Output of a DFT surrogate (not simulated directly):

| formula | symmetry | system | method | remark | result |
|---|---|---|---|---|---|
| CsRbGePdBrCl8 | P-1 | - | ML-r2SCAN + spin-orbit coupling | - | valence-band spin-splitting energy 0.00 meV |
| Ba$_4$Ga$_2$Zr$_3$ | P$\bar{3}$m1 | - | ML-r2SCAN | - | hyperbolic spectral bandwidth Δ(ħω) 0.000 eV |
| NaNdP4O12 | P21/c | neutral Na vacancy, Na-rich | ML-r2SCAN | 4f moments left out | change in total magnetic moment 1.03 μ_B |
| face-centered cubic Pt(110)/orthorhombic Si$_2$N$_2$O(110) | - | - | ML-r2SCAN+rVV10 with HSE06 band edges | this method failed a lab check | p-SBH 2.14 eV |
| As$_2$Pd$_4$Sr$_3$ | C2/m | - | ML-r2SCAN | - | ρλ product along the best axis 17.1 ×10⁻¹⁶ Ω m² |
| Ge$_2$In$_3$Ni$_4$ | P$\bar{6}$2m | - | ML-r2SCAN | - | Poisson ratio (ν) 0.328 |
| GaI$_3$Li | P2$_1$/m | - | ML-r2SCAN and r2SCAN+rVV10 | - | maximum polar LO phonon wavenumber 284 1/cm |
| Ag$_{14}$Al$_6$BaMg$_{16}$ | Pc | - | ML-r2SCAN | - | density of states at the Fermi level with spin-orbit coupling 0.295 per eV per atom |
| amorphous 72Al$_2$O$_3$–28Ta$_2$O$_5$ (mol%) | - | - | ML-r2SCAN with HSE06's shift | a learned potential made the glass; this method failed a lab check | real part of the refractive index at 633 nm 1.832 |
| Sn2CdSiTeS3 | Cm | - | ML-r2SCAN | - | ZPVE 31.8 meV atom⁻¹ |
| Ga$_{0.75}$Al$_{0.25}$P–In$_{0.1875}$Al$_{0.3125}$Ga$_{0.5}$As heterointerface, pseudomorphic on In$_{0.625}$Al$_{0.375}$As(001) | - | - | ML-HSE06 + spin-orbit coupling | - | predicted energy gap of In$_{0.1875}$Al$_{0.3125}$Ga$_{0.5}$As 1.02 eV |
| CuNi$_4$O$_5$ | C2/m | - | ML-r2SCAN+U | - | first-moment Debye temperature 607 K |